Estimated by a model fitted to DFT

Formula  Case  Functional  Remark  Thermodynamic charge transition level (+1/0) from the valence band [eV]
monoclinic HfO2  Y on Hf's site next to interstitial K  ML-predicted HSE06  shallow levels aren't counted  0.3